Machine-learning estimates, not calculations

3C-SiC [F-43m], pair made of B incorporated on the Si sublattice and Be incorporated on the Si sublattice (B_Si–Be_Si)
functional: ML-estimated HSE
binding energy E_b for (B_Si-Be_Si) (q = 0) formed from B_Si (q = 0) + Be_Si (q = 0) (energy cost of separating the pair): 0.63 eV

m-ZrO2, pair made of N incorporated on the O sublattice and a Zr monovacancy (N_O–V_Zr)
functional: estimated HSE
binding energy E_b for (N_O-V_Zr) (q = -2) formed from N_O (q = -1) + V_Zr (q = -1) (energy cost of separating the pair): 2.28 eV

ordered Hf0.5Zr0.5O2 [Pc], pair made of Sc incorporated on the Zr sublattice and Sc incorporated on the Zr sublattice (Sc_Zr–Sc_Zr), ordered alloy phase
functional: ML-estimated HSE
binding energy E_b for (Sc_Zr-Sc_Zr) (q = -2) formed from Sc_Zr (q = -1) + Sc_Zr (q = -1) (energy cost of separating the pair): -0.15 eV

AlN, pair made of C incorporated on the Al sublattice and Ti incorporated on the Al sublattice (C_Al–Ti_Al)
functional: ML-HSE
binding energy E_b for (C_Al-Ti_Al) (q = +2) formed from C_Al (q = +1) + Ti_Al (q = +1) (energy cost of separating the pair): -0.01 eV

GaAs, pair made of Cu incorporated on the Ga sublattice and K incorporated on the Ga sublattice (Cu_Ga–K_Ga)
functional: ML-predicted HSE
binding energy E_b for (Cu_Ga-K_Ga) (q = -2) formed from Cu_Ga (q = -1) + K_Ga (q = -1) (energy cost of separating the pair): 0.38 eV

bixbyite In2O3 [Ia-3], I on O's site next to interstitial F
functional: ML-HSE
binding energy E_b for Fermi level at the host's own trapped hole's level (energy cost of separating the pair): 0.85 eV

AlAs [F-43m], Nb migration by the vacancy mechanism, zinc-blende, on Al's site, paired with a vacancy of Al, charge -2
functional: ML-predicted r²SCAN
migration barrier: 2.1 eV

GaN, pair made of Be incorporated on the Ga sublattice and a H interstitial defect (Be_Ga–H_i)
functional: estimated HSE
binding energy E_b for (Be_Ga-H_i) (q = 0) formed from Be_Ga (q = -1) + H_i (q = +1) (energy cost of separating the pair): 1.64 eV

MgO, V_Mg-mediated Mn_Mg diffusion, charge state 0
functional: ML-estimated HSE
migration barrier: 2.61 eV

ZnGaInO4 [P2/m], pair made of Al incorporated on the Ga sublattice and Mg incorporated on the Ga sublattice (Al_Ga–Mg_Ga), ordered alloy phase
functional: estimated HSE
binding energy E_b for neutral pair from neutral constituents (energy cost of separating the pair): 0.06 eV

monoclinic HfO2, pair made of Lu incorporated on the Hf sublattice and O on the Hf site (Lu_Hf–O_Hf)
functional: ML-HSE
remark: shallow levels aren't counted
trap level E_t − E_v (0/-): 1.57 eV

orthorhombic Si2N2O, Cr interstitial migration, charge state +3
functional: ML-predicted r²SCAN
migration barrier: 0.72 eV

cubic Sc2O3 [Ia-3], Na on Sc's site next to interstitial N
functional: surrogate HSE
binding energy E_b for Fermi level in the middle of the gap (energy cost of separating the pair): 0.77 eV

Ge, pair made of a substitutional Ti atom and a C interstitial defect (Ti_Ge–C_i)
functional: ML-HSE
binding energy E_b for (Ti_Ge-C_i) (q = +1) formed from Ti_Ge (q = 0) + C_i (q = +1) (energy cost of separating the pair): 0.59 eV

beta-Si3N4, pair made of a Mn interstitial defect and a native Si interstitial (Mn_i–Si_i)
functional: ML-predicted HSE
binding energy E_b for (Mn_i-Si_i) (q = +3) formed from Mn_i (q = +1) + Si_i (q = +2) (energy cost of separating the pair): -0.76 eV

InP, pair made of Sc incorporated on the In sublattice and W incorporated on the In sublattice (Sc_In–W_In)
functional: ML-HSE
binding energy E_b for neutral pair from neutral constituents (energy cost of separating the pair): 0.05 eV

SnO2 [P42/mnm], Br migration by the interstitial mechanism, rutile, charge -1
functional: ML-r²SCAN
migration barrier: 0.34 eV

α-quartz SiO2 [P3_221], pair made of B incorporated on the Si sublattice and a native O interstitial (B_Si–O_i)
functional: ML-predicted HSE
binding energy E_b for (B_Si-O_i) (q = -3) formed from B_Si (q = -1) + O_i (q = -2) (energy cost of separating the pair): -1.65 eV

sapphire (Al2O3), pair made of Cd incorporated on the Al sublattice and Li incorporated on the Al sublattice (Cd_Al–Li_Al)
functional: ML-predicted HSE
remark: shallow levels aren't counted
trap depth E_c − E_t (-/2-): 6.38 eV

alpha-quartz GeO2 [P3121], Si on Ge's site next to Y on Ge's site
functional: ML-HSE
binding energy E_b for neutral pair from neutral constituents (energy cost of separating the pair): 0.41 eV

Si [Fd-3m], B migration by the vacancy mechanism, diamond-cubic, on Si's site, paired with a vacancy of Si, charge +1
functional: ML-r²SCAN
migration barrier: 2.18 eV

hafnon (HfSiO4), pair made of N incorporated on the O sublattice and a Ni interstitial defect (N_O–Ni_i)
functional: estimated HSE
remark: shallow levels aren't counted
trap level E_t − E_v (+/0): 3.25 eV

fluorite-type CaF2, vanadium interstitial migration, charge state +5
functional: ML-r²SCAN
migration barrier: 2.37 eV

monoclinic Ga2O3, pair made of Al incorporated on the Ga sublattice and a C interstitial defect (Al_Ga–C_i)
functional: ML-estimated HSE
binding energy E_b for Fermi level at the host's own trapped hole's level (energy cost of separating the pair): 0.07 eV